# Approximate values from a learned model for possibly hypothetical materials (not first-principles results)

## ScNi on Ge(110)
ML-r2SCAN with HSE06 band edges results
remark: this method failed a lab check
barrier height ΦBn: 0.4 eV

## Pd2Ge/AlP(001) interface
ML-r2SCAN with HSE06 band edges results
remark: this method failed a lab check
barrier height ΦBn: 0.8 eV

## Ti3Pt5/Si(001) interface
ML-r2SCAN with HSE06 band edges results
remark: this method failed a lab check
barrier height ΦBn: 0.6 eV

## Nb2Se3/Si(001) interface, with Se segregation
ML-r2SCAN with HSE06 band edges results
remark: this method failed a lab check
barrier height ΦBn: 0.4 eV

## MgEr on GaP(110)
ML-r2SCAN with HSE06 band edges results
remark: this method failed a lab check; 4f levels left out
barrier height ΦBn: 1.1 eV

## WIr/GaN(0001) interface
ML-r2SCAN with HSE06 band edges results
remark: this method failed a lab check
barrier height ΦBn: 1.4 eV

## LaZn5/Si(001) interface, with Bi segregation
ML-r2SCAN with HSE06 band edges results
remark: this method failed a lab check
barrier height ΦBn: 0.3 eV

## NbIr3/β-Ga2O3(-201) interface
ML-r2SCAN with HSE06 band edges results
remark: this method failed a lab check
barrier height ΦBn: 0.5 eV

## PdCu3/3C-SiC(110) interface
ML-r2SCAN with HSE06 band edges results
remark: this method failed a lab check
barrier height ΦBn: 0.6 eV

## MoRh3/AlN(0001) interface
ML-r2SCAN with HSE06 band edges results
remark: this method failed a lab check
barrier height ΦBn: 3.3 eV

## YPt2/α-Ga2O3(0001) interface
ML-r2SCAN with HSE06 band edges results
remark: this method failed a lab check
barrier height ΦBn: 0.4 eV

## Pt3Si/O-terminated diamond(110) interface
ML-r2SCAN with HSE06 band edges results
remark: this method failed a lab check
barrier height ΦBn: 3.6 eV

## Gd/diamond(001) interface
ML-r2SCAN with HSE06 band edges results
remark: this method failed a lab check; 4f levels left out
barrier height ΦBn: 4.3 eV

## LaRh2 on Si(110)
ML-r2SCAN with HSE06 band edges results
remark: this method failed a lab check
barrier height ΦBn: 0.6 eV

## YC2/CdTe(001) interface
ML-r2SCAN with HSE06 band edges results
remark: this method failed a lab check
barrier height ΦBn: 0.0 eV

## WP2/GaN(0001) interface
ML-r2SCAN with HSE06 band edges results
remark: this method failed a lab check
barrier height ΦBn: 0.8 eV